A fitted model's guesses for real and hypothetical materials (not calculations):

At the ML-r²SCAN+rVV10 level, Ag3Ge15Te13Zr (P-43m) shows an interband part of Im ε(ω) at a photon energy of 1.25 eV of 17.1.

According to ML-r2SCAN, C3Sc2Ti2 (C2/m) has an interband part of Im ε(ω) at a photon energy of 1.25 eV of 16.1.